{"formula": "Li₂HfN₂", "sg": "P3̄m1", "case": "neutral N vacancy defect, nitrogen chemical potential at its upper limit", "xc": "ML-r²SCAN", "defect formation enthalpy ΔHf [eV]": 4.68}
{"formula": "a-SiO₂/a-HfO₂ interface with Ce–Te oxide interlayer (cation ratio 50:50)", "xc": "ML-r²SCAN", "remark": "a learned potential made the glass; this method failed a lab check; the HfO2 is largely crystalline", "Vth change [V]": -0.630}
{"formula": "K₃VH₆", "sg": "P2₁/c", "case": "(101) facet", "xc": "ML-r²SCAN+rVV10", "ionization energy [eV]": 2.40}
{"formula": "Cs₂TiSe₃", "sg": "Cmcm", "case": "(001) facet", "xc": "ML-r²SCAN", "surface formation energy [J m-2]": 0.21}
{"formula": "CuGe", "sg": "Immm", "case": "(112) facet", "xc": "ML-GGA-PBEsol", "E_vac − EF [eV]": 4.62}
{"formula": "ordered Cd₀.₅Zn₀.₅Te", "sg": "P3m1", "case": "Al atom occupying a Zn lattice site", "xc": "ML-r²SCAN+rVV10 with HSE06 band edges", "remark": "further charges may be stable", "(+/0) charge transition level above the VBM [eV]": 1.69}
{"formula": "BaSr₄Au₂O₈", "sg": "I4/mmm", "case": "Pt atom occupying a Ba lattice site, in the growth limit that most favours this defect", "xc": "ML-r²SCAN with HSE06 band edges", "remark": "further charges may be stable", "formation energy ΔEf with the Fermi level at the center of the bandgap [eV]": 3.02}
{"formula": "MoTiSiO₄", "sg": "Pnma", "xc": "ML-r²SCAN+U", "bulk modulus B [GPa]": 175}
{"formula": "K₂RuO₂Cl₄", "sg": "P222₁", "xc": "ML-r²SCAN", "predicted E_gap [eV]": 1.76}
{"formula": "Ru(0001)–1L-GaS interface", "xc": "ML-r²SCAN+rVV10 with HSE06 band edges", "remark": "this method failed a lab check", "Ec − EF at the interface [eV]": 0.82}
{"formula": "Rb2Mg3H8", "sg": "C2/m", "xc": "ML-HSE", "high-frequency dielectric constant ε∞": 2.95}
{"formula": "Ge₂SiS₆", "sg": "I4̄2d", "xc": "ML-r²SCAN", "shear modulus [GPa]": 18.9}
{"formula": "PbMgI₄", "sg": "P2/m", "xc": "ML-r²SCAN+rVV10", "remark": "without LO-TO splitting", "highest optical phonon frequency at Γ [cm-1]": 221}
{"formula": "HfZrCSe", "sg": "P4̄m2", "case": "(001) facet", "xc": "ML-r²SCAN", "surface formation energy [J m-2]": 0.51}
{"formula": "Bi(0001) on NaTaO3(120) (orthorhombic perovskite structure)", "xc": "ML-r²SCAN+rVV10", "remark": "this method failed a lab check", "interfacial work of separation [J m-2]": 0.23}
{"formula": "rhombohedral BaTiO₃(112̄0) covered by monoclinic MoO₂(100)", "xc": "ML-r²SCAN+rVV10 with HSE06 band edges", "remark": "this method failed a lab check", "Ec − EF at the interface [eV]": 0.40}